Machine-learning estimates.

orthorhombic Ca$_3$Sr$_3$Co$_4$ [No. 38] was studied in ML-r²SCAN, where its perceptual lightness L* equals 76.7. Within ML-r²SCAN, orthorhombic Ni$_3$Pd$_3$Pt$_2$ [No. 71] is found to have a perceptual lightness L* of 87.1. tetragonal BeIr$_4$Fe$_3$ [No. 123] was studied in ML-r²SCAN, where its perceptual lightness L* equals 81.7. Within ML-r2SCAN+rVV10, Si16GeRh16Se7 [Pmmn] is found to have a perceptual lightness L* of 73.3. Within ML-r²SCAN, orthorhombic Sr$_2$Cu$_3$Zn$_5$ [No. 72] is found to have a perceptual lightness L* of 89.5. monoclinic Ir$_5$Ag$_6$ [No. 12] was studied in ML-r²SCAN, where its perceptual lightness L* equals 84.9. Within ML-r²SCAN, NbZn3In18Ge2 [R3m] is found to have a perceptual lightness L* of 90.8. Within ML-r²SCAN, orthorhombic Ni$_2$Zn$_2$Sn [No. 59] is found to have a perceptual lightness L* of 74.5. YPd2Au6 [C2/m] was studied in ML-r²SCAN, where its perceptual lightness L* equals 77.7. Within ML-r²SCAN, hexagonal Mg$_3$Rh$_2$AgIn$_3$ [No. 189] is found to have a perceptual lightness L* of 76.3. tetragonal ZrNbCo$_2$Ge$_4$ [No. 99] was studied in ML-r²SCAN, where its perceptual lightness L* equals 77.2. Within ML-r²SCAN, orthorhombic AlSi$_8$Ge$_6$Pd$_7$ [No. 71] is found to have a perceptual lightness L* of 78.3. Within ML-r²SCAN, tetragonal NpCu$_2$Ge$_2$ [No. 139] is found to have a perceptual lightness L* of 75.7. tetragonal ZrNbCr$_6$ [No. 123] was studied in ML-r²SCAN, where its perceptual lightness L* equals 79.3. Within ML-r²SCAN, tetragonal Sc$_5$FeAu$_4$ [No. 123] is found to have a perceptual lightness L* of 68.3. Within ML-r²SCAN, PaAl4Ir2RuW2 [I4/mmm] is found to have a perceptual lightness L* of 77.5. orthorhombic Ca$_3$Ti$_3$MnN$_7$ [No. 62] was studied in ML-r²SCAN, where its perceptual lightness L* equals 61.5. BaLaSb4 [F-43m] was studied in ML-r²SCAN, where its perceptual lightness L* equals 72.7. monoclinic BaZn$_2$Si$_2$ [No. 11] was studied in ML-r²SCAN, where its perceptual lightness L* equals 76.7. orthorhombic MgPdCaGa [No. 47] was studied in ML-r²SCAN, where its perceptual lightness L* equals 85.1. Within ML-r²SCAN, V5Rh2 [C2/m] is found to have a perceptual lightness L* of 83.6. tetragonal Y$_2$Sc$_3$Ti$_3$N$_8$ [No. 99] was studied in ML-r²SCAN, where its perceptual lightness L* equals 52.7. Within ML-r²SCAN, trigonal La$_3$P$_2$Te [No. 164] is found to have a perceptual lightness L* of 60.5. LaVRu2 [P4/mmm] was studied in ML-r²SCAN, where its perceptual lightness L* equals 83.1. tetragonal ScMnAl$_2$Cu$_2$Ni$_2$ [No. 99] was studied in ML-r²SCAN, where its perceptual lightness L* equals 74.9. tetragonal Co$_9$Zn$_2$Ta [No. 123] was studied in ML-r²SCAN, where its perceptual lightness L* equals 82.1. Within ML-r²SCAN, rhombohedral BeZr$_2$O [No. 160] is found to have a perceptual lightness L* of 76.3. Within ML-r²SCAN, monoclinic Mo$_5$Si$_2$ [No. 3] is found to have a perceptual lightness L* of 80.7. Within ML-r²SCAN, monoclinic Y$_6$Co$_2$As$_3$Pt$_6$Rh$_5$ [No. 12] is found to have a perceptual lightness L* of 77.0. Within ML-r²SCAN, monoclinic SrC$_3$ [No. 14] is found to have a perceptual lightness L* of 70.0. Within ML-r²SCAN, hexagonal Y$_2$PdAl$_3$ [No. 194] is found to have a perceptual lightness L* of 77.4. orthorhombic IrYGe [No. 69] was studied in ML-r²SCAN, where its perceptual lightness L* equals 72.8.